Surrogate-model predictions

According to ML-estimated DFT-HSE06, the Cuᵢ–Nᵢ pair in monoclinic HfO₂ has a binding energy (positive if they attract) (Cu_i(+1) + N_i(-1) → Cu_i–N_i(0)) of 0.86 eV.